Estimates for ideal, clean interfaces

{"formula": "SrF2(110) covered by cubic CuI(100)", "xc": "estimated r²SCAN+rVV10", "work of separation per unit area [J/m^2]": 0.34}
{"formula": "Fd-3m LiGa(110) on F-43m HoNiSb(110)", "xc": "estimated r²SCAN+rVV10", "remark": "this method failed a lab check: work of separation", "work of separation per unit area [J/m^2]": 1.95}
{"formula": "Pd(001) on LiAlO2(100) (γ-LiAlO2 structure)", "xc": "estimated r²SCAN+rVV10", "remark": "this method failed a lab check: a work of adhesion's change between two substrates", "interface separation energy [J/m^2]": 0.81}
{"formula": "Ir(111) covered by Ti9Se2(100)", "xc": "estimated r²SCAN+rVV10", "work of separation per unit area [J/m^2]": 5.63}
{"formula": "I41/amd TiO2(101) on Pm-3m CsBr(110)", "xc": "estimated r²SCAN+rVV10", "work of separation per unit area [J/m^2]": 0.35}
{"formula": "TlAgTe(001) covered by TbZn(100)", "xc": "estimated r²SCAN+rVV10", "remark": "this method failed a lab check: work of separation", "work of separation per unit area [J/m^2]": 2.15}
{"formula": "ε-TaN-type TaN(10−11)–TiAl(101) interface", "xc": "estimated r²SCAN+rVV10", "remark": "this method has passed no lab check, and failed one on pairs that react", "interface separation energy [J/m^2]": 3.47}
{"formula": "InSe(0001) [P63/mmc] covered by RhTe(10-11)", "xc": "estimated r²SCAN+rVV10", "remark": "this method failed a lab check: work of separation", "work of separation per unit area [J/m^2]": 0.25}
{"formula": "Fdd2 Y3Ge5(011) on Pnma PtSi(100)", "xc": "estimated r²SCAN+rVV10", "work of separation per unit area [J/m^2]": 2.39}
{"formula": "triclinic HfZrO4(001) [baddeleyite (001)] covered by RbI(100)", "xc": "estimated r²SCAN+rVV10", "work of separation per unit area [J/m^2]": 0.56}
{"formula": "Cmcm NbB(111) on Im-3m Li(110)", "xc": "estimated r²SCAN+rVV10", "work of separation per unit area [J/m^2]": 2.17}
{"formula": "Rb2TeCl6(111) covered by RbLaO2(0001)", "xc": "estimated r²SCAN+rVV10", "work of separation per unit area [J/m^2]": 0.34}